Estimated by a model fitted to DFT

| Compound | Symmetry | System | Method | Remark | Result |
|---|---|---|---|---|---|
| BN | F-43m | Ni in place of one B atom beside Ge substituting for B | estimated HSE06 | shallow levels aren't counted | energy of the 0/-1 transition above the valence band top 4.04 eV |
| hexagonal La2O3 | - | complex of C in place of one O atom and substitutional Fe on the La sublattice | ML-estimated HSE06 | shallow levels aren't counted | -4/-5 level, VBM-referenced 5.28 eV |
| 2H-MoS2 | P63/mmc | Be on Mo's site next to Ge on Mo's site | ML-predicted HSE06 | shallow levels aren't counted | position of the 0/-1 level above the VBM 0.22 eV |
| zircon, ZrSiO4 | - | Mn on Zr's site next to Sn on Zr's site | estimated HSE06 | shallow levels aren't counted | ε(-1/-2) − E_V 3.61 eV |
| hafnon, HfSiO4 | - | nearest-neighbor pair of substitutional titanium on the silicon sublattice and barium in place of one hafnium atom | ML-estimated HSE06 | shallow levels aren't counted | transition level for +1/0 relative to the VBM 0.43 eV |
| monoclinic HfO2 | P21/c | interstitial N directly beside Si on the O sublattice | ML-HSE06 | shallow levels aren't counted | ε(+8/+5) above the valence band maximum 0.68 eV |
| diamond cubic Si | Fd-3m | Se on Si's site next to interstitial Co | ML-estimated HSE06 | shallow levels aren't counted | +1/0 charge-state transition energy above the VBM 1.02 eV |
| wurtzite AlN | - | nearest-neighbour configuration of I on the N sublattice and Sn occupying one Al site | ML-predicted HSE06 | shallow levels aren't counted | transition level for 0/-1 relative to the VBM 4.9 eV |